ZrPt4Al3 intermetallic in R-3m; ML-DFT-r2SCAN; cell volume per atom 15.6 Å³/atom
strontium magnesium nickel fluoride (SrMgNiF7) in P21/c; ML-r2SCAN+U; estimated direct band gap 1.35 eV
half-Heusler LiAlSi(110)/cubic Cs2GeF6(111) interface; ML-r2SCAN+rVV10; interface dipole Δ 1.95 eV
Ni2W5Mo5 in C2/m; ML-DFT-r2SCAN; mass per unit volume 14.3 g/cc
GaSc2Cu9 intermetallic in R-3m; ML-DFT-r2SCAN; lightness in the CIE L*a*b* color space 82.2
Ga6ScTcSi8O28 in P1; ML-DFT-r2SCAN; elastic modulus 178 GPa
α-Na2NpO4; ML-r2SCAN shifted to the HSE06 gap with spin–orbit coupling; birefringence at a wavelength of 589 nm 0.215
ordered CaTe0.8S0.2 in Immm; ML-r2SCAN+rVV10; highest Γ-point LO phonon wavenumber 268 1/cm
Li5Hf3Zr2Ag5F30 in P-1; ML-DFT-r2SCAN; m*h,∥c 16.7 m_e
LaPt2Ag2 intermetallic in I4/mmm; ML-DFT-r2SCAN; ρ × λ (best axis) 15.3 ×10⁻¹⁶ Ω m²
F-43m AlAs(110) on P3121 GaPO4(0001); ML-r2SCAN+rVV10; interface dipole Δ -1.17 eV
Na5Sc15Al3Tl2 in P-6m2; ML-DFT-r2SCAN; reflectivity at 633 nm 53.8 %